Estimates, from a fitted model

The ML-estimated lattice contribution to the thermal conductivity associated with Zn$_{0.97}$Cd$_{0.03}$GeAs$_{2}$ is 9.1 W/(m K).